Machine-learning estimates for real and hypothetical materials (not first-principles results)

| Crystal | Symmetry | Functional | Remark | Result |
|---|---|---|---|---|
| Sr5Ho8Zn4O21 | P21 | ML-r²SCAN shifted to the HSE06 gap | 4f levels left out | estimated absorption onset relative to the band gap 0.394 eV |
| AgLuGe | P6̄2m | ML-r²SCAN | - | C_abs/V of a small sphere in water (400–700 nm) 10.6 μm²/μm³ |